ML-DFT (r2SCAN) predicts that ScSi on AlGaN2(10-10) has an interfacial energy σ of 0.58 J/m².
ML-DFT (r2SCAN) gives Ti3Cu4 on AlGaAs2(001) an interfacial energy σ of -0.06 J/m².
ML-DFT (r2SCAN) gives MoIr/Cd$_2$SeTe(001) an interfacial energy σ of 1.45 J/m².
ML-DFT (r2SCAN) predicts that PdGa$_5$/InGaAs$_2$(110) has an interfacial energy σ of 0.47 J/m².